Predictions of a model fitted to DFT for known or invented materials:

Rh4ZrSi2 (Pnma, No. 62) by ML-r2SCAN meta-GGA → free-carrier plasma frequency 1.97 eV
ordered Al0.5In3.5Ge5 (I222, No. 23) by ML-r2SCAN meta-GGA → free-carrier plasma frequency 1.72 eV